Estimated by a model fitted to DFT

ferroelectric orthorhombic HfO2, 1NN complex of the W_Hf substitutional defect with substitutional W on the Hf site by ML-predicted HSE06 (remark: shallow levels aren't counted) -> -2/-4 charge-state transition energy above the VBM 5.18 eV